{"formula": "Cs2La2BeZn3Br16", "sg": "Cc, #9", "xc": "ML-r2SCAN+rVV10", "hole density of states mass [m_e]": 7}
{"formula": "MgAl2SiO6", "sg": "R3, #146", "xc": "ML-r2SCAN", "hole density of states mass [m_e]": 11}
{"formula": "Na2Sc(CO3)(PO4)", "sg": "P21/m, #11", "xc": "ML-r2SCAN", "hole density of states mass [m_e]": 17}
{"formula": "BaMnGe2S6", "sg": "C2/c, #15", "xc": "ML-r2SCAN", "hole density of states mass [m_e]": 3.7}
{"formula": "Ca2SnSe4", "sg": "Pbam, #55", "xc": "ML-r2SCAN+rVV10", "hole density of states mass [m_e]": 1.8}
{"formula": "SrV10O15", "sg": "Cmce", "xc": "ML-r2SCAN+U", "hole density of states mass [m_e]": 13}
{"formula": "Si3Ag8Pd3S12", "sg": "Pna21", "xc": "ML-r2SCAN", "hole density of states mass [m_e]": 3.2}
{"formula": "RuGeS", "sg": "P21/c", "xc": "ML-r2SCAN", "hole density of states mass [m_e]": 1.8}